Output of a DFT surrogate (not first-principles results):

[an ML model of the study of adsorption in HSE06+D4 (starting from r2SCAN's structures)] Rh3TlCl (Pm-3m), (111) surface: ΔE_ads(H2O) at the HSE06-D4 level = -0.61 eV